Formula, Space group, Functional, Result
hexagonal Y3Co2GeAl3, "P-62m, hexagonal", ML-DFT (r2SCAN), θ_CW -61 K
tetragonal Ba2Zn3GaRh4 intermetallic, "P-4m2, tetragonal", ML-DFT (r2SCAN), Im ε_inter at ħω = 0.5 eV 49
Se2Mn5Cu, I4/mmm, ML-DFT (r2SCAN), magnetic moment 0.001 μB/atom
tetragonal SrCuAgSn2 intermetallic, "I-4m2, tetragonal", ML-DFT (r2SCAN), Im ε_inter at ħω = 0.5 eV 19.9